{"formula": "Cd(0001)–Mo₂C(110) interface", "xc": "ML-r2SCAN+rVV10", "remark": "this method failed a lab check", "ideal work of separation [J/m2]": 2.43}